Formula	Symmetry	System	Functional	Result
VTe	P63/mmc	at 300 K	ML-DFT (r2SCAN)	k_L (no isotope scattering) 15 W/(m K)
FrCsSrP4O12	I-4	at 300 K	ML-DFT (r2SCAN)	k_L (no isotope scattering) 0.8 W/(m K)
tetragonal Cs3F5Pd	P4/mbm	for T = 300 K	ML-DFT (r2SCAN)	k_L (no isotope scattering) 0.6 W/(m K)
zinc-blende NY	-	temperature: 300	ML-r²SCAN+rVV10	isotope-pure κ_ph at T = 300 K, averaged over directions (BTE, r2SCAN) 79 W/(m K)